{"compound": "TiAl(101) in contact with YPO4(100)", "method": "ML-r2SCAN+rVV10", "remark": "this method failed a lab check", "ideal work of separation [J m-2]": 0.94}
{"compound": "Au(111) in contact with CaWO4(001)", "method": "ML-r2SCAN+rVV10", "remark": "this method failed a lab check", "ideal work of separation [J m-2]": 0.43}
{"compound": "Fe(110) on La2SiO5(100) (X1 oxyorthosilicate structure)", "method": "ML-r2SCAN+rVV10", "remark": "this method failed a lab check", "ideal work of separation [J m-2]": 1.30}
{"compound": "In(101) in contact with PdCoO2(01−12)", "method": "ML-r2SCAN+rVV10", "remark": "this method failed a lab check", "ideal work of separation [J m-2]": 1.65}
{"compound": "Pt3Sn(111) on ZrC(001) (rock salt structure)", "method": "ML-r2SCAN+rVV10", "remark": "this method failed a lab check", "ideal work of separation [J m-2]": 2.67}
{"compound": "Sr(001) in contact with V-ended VB2(0001)", "method": "ML-r2SCAN+rVV10", "remark": "this method failed a lab check", "ideal work of separation [J m-2]": 1.87}
{"compound": "CuAu(101) in contact with CaO(001)", "method": "ML-r2SCAN+rVV10", "remark": "this method failed a lab check", "ideal work of separation [J m-2]": 0.86}
{"compound": "Cu(001) on LaScO3(010) (orthorhombic perovskite structure)", "method": "ML-r2SCAN+rVV10", "remark": "this method failed a lab check", "ideal work of separation [J m-2]": 1.37}
{"compound": "Sn(100) in contact with Ni2Si(101)", "method": "ML-r2SCAN+rVV10", "remark": "this method failed a lab check", "ideal work of separation [J m-2]": 2.17}
{"compound": "Na(110) in contact with α-cristobalite-type SiO2(001)", "method": "ML-r2SCAN+rVV10", "remark": "this method failed a lab check", "ideal work of separation [J m-2]": 1.71}
{"compound": "Pt(111) in contact with Si-ended Ti3SiC2(0001)", "method": "ML-r2SCAN+rVV10", "remark": "this method failed a lab check", "ideal work of separation [J m-2]": 4.63}
{"compound": "La(001) on TiC(110) (rock salt structure)", "method": "ML-r2SCAN+rVV10", "remark": "this method failed a lab check", "ideal work of separation [J m-2]": 3.58}
{"compound": "Rh(001) in contact with MoO2(010)", "method": "ML-r2SCAN+rVV10", "remark": "this method failed a lab check", "ideal work of separation [J m-2]": 2.23}
{"compound": "Cd(0001) in contact with YB6(111)", "method": "ML-r2SCAN+rVV10", "remark": "this method failed a lab check", "ideal work of separation [J m-2]": 0.89}
{"compound": "TiN(001) in contact with V-ended VB2(0001)", "method": "ML-r2SCAN+rVV10", "remark": "this method failed a lab check", "ideal work of separation [J m-2]": 3.24}
{"compound": "Al(111) in contact with B-ended Ta2B(001)", "method": "ML-r2SCAN+rVV10", "remark": "this method failed a lab check", "ideal work of separation [J m-2]": 3.24}
{"compound": "Os(0001) in contact with Pd2Si(10−11)", "method": "ML-r2SCAN+rVV10", "remark": "this method failed a lab check", "ideal work of separation [J m-2]": 3.51}
{"compound": "Y(0001) in contact with corundum-type Al2O3(11−20)", "method": "ML-r2SCAN+rVV10", "remark": "this method failed a lab check", "ideal work of separation [J m-2]": 2.21}
{"compound": "Pb(001) in contact with Ru-ended RuSi(111)", "method": "ML-r2SCAN+rVV10", "remark": "this method failed a lab check", "ideal work of separation [J m-2]": 1.67}
{"compound": "Ni(111) in contact with VB(101)", "method": "ML-r2SCAN+rVV10", "remark": "this method failed a lab check", "ideal work of separation [J m-2]": 4.60}
{"compound": "Ir(111) in contact with NaF(110)", "method": "ML-r2SCAN+rVV10", "remark": "this method failed a lab check", "ideal work of separation [J m-2]": 0.59}
{"compound": "Ag(001) on Li2O(111) (antifluorite structure)", "method": "ML-r2SCAN+rVV10", "remark": "this method failed a lab check", "ideal work of separation [J m-2]": 0.58}
{"compound": "Rh(111) in contact with LiGaO2(010)", "method": "ML-r2SCAN+rVV10", "remark": "this method failed a lab check", "ideal work of separation [J m-2]": 1.61}
{"compound": "Mg(0001) in contact with V-ended V3Si(111)", "method": "ML-r2SCAN+rVV10", "remark": "this method failed a lab check", "ideal work of separation [J m-2]": 2.25}
{"compound": "Pt(001) in contact with TiAl-ended Ti3AlN(001)", "method": "ML-r2SCAN+rVV10", "remark": "this method failed a lab check", "ideal work of separation [J m-2]": 5.42}
{"compound": "Ni(111) in contact with YPO4(100)", "method": "ML-r2SCAN+rVV10", "remark": "this method failed a lab check", "ideal work of separation [J m-2]": 0.91}
{"compound": "Cr(110) in contact with TiO2-ended SrTiO3(001)", "method": "ML-r2SCAN+rVV10", "remark": "this method failed a lab check", "ideal work of separation [J m-2]": 2.03}
{"compound": "Bi(0001) in contact with RuO2(110)", "method": "ML-r2SCAN+rVV10", "remark": "this method failed a lab check", "ideal work of separation [J m-2]": 1.13}
{"compound": "Al(111) in contact with ZnAl2O4(001)", "method": "ML-r2SCAN+rVV10", "remark": "this method failed a lab check", "ideal work of separation [J m-2]": 0.98}
{"compound": "Rh(111) in contact with Mg-ended MgB2(0001)", "method": "ML-r2SCAN+rVV10", "remark": "this method failed a lab check", "ideal work of separation [J m-2]": 4.17}
{"compound": "Fe(110) in contact with C-ended W2C(110)", "method": "ML-r2SCAN+rVV10", "remark": "this method failed a lab check", "ideal work of separation [J m-2]": 3.91}
{"compound": "Fe(110) in contact with ZrC(110)", "method": "ML-r2SCAN+rVV10", "remark": "this method failed a lab check", "ideal work of separation [J m-2]": 4.39}